Fe11 Nb2 O32 P7 [No. 1]
functional: ML-r2SCAN+U
predicted band gap: 1.2 eV

orthorhombic Sr$_2$Ta$_2$O$_7$ (010)/CsCl-type NdCd (110)
functional: ML-r2SCAN+rVV10
remark: this method failed a lab check
interfacial work of separation: 1.5 J/m2

O16 Ta3 Ti2 Zr3 [No. 1]
functional: ML-r²SCAN
remark: without LO-TO splitting
highest Γ-point phonon frequency: 821 cm^-1

CdSe$_{0.125}$S$_{0.875}$–MgTe$_{0.375}$S$_{0.625}$ heterointerface grown on InP(001)
functional: ML-HSE06 + SOC
remark: this method failed a lab check
CBO (MgS$_{0.625}$Te$_{0.375}$ − CdS$_{0.875}$Se$_{0.125}$): 1.4 eV

cobalt trifluoride [No. 227]
functional: ML-r²SCAN
remark: without LO-TO splitting
highest Γ-point phonon frequency: 623 cm^-1

(111)-oriented Pd13 Sc1 Ta2 Y4 surface [No. 221]
functional: ML-RPBE
RPBE ΔE$_{ads}$(*Cl): -2.1 eV

Mg1 Ni2 O14 Sr1 V4 [No. 1]
functional: ML-r2SCAN+U
remark: without LO-TO splitting
highest Γ-point phonon frequency: 959 cm^-1

AlF3 [R-3c], interstitial Cu
functional: ML-r2SCAN with HSE06 band edges
remark: further charges may be stable
(+/0) CTL above the VBM: 8.6 eV

Ag6 Au7 In5 Rh4 Zn2 [No. 11]
functional: ML-r²SCAN
formation energy from the elements: -0.2 eV atom⁻¹

Rb2CdSn [Cmcm]
functional: ML-r²SCAN
bulk modulus K: 13 GPa

Mo (110)/monolayer HfS$_2$ contact
functional: ML-r2SCAN+rVV10 with HSE06 band edges
remark: this method failed a lab check
n-type SBH: 0.4 eV

F7 Na1 Y2 [No. 166]
functional: ML-r²SCAN
shear modulus of elasticity: 38 GPa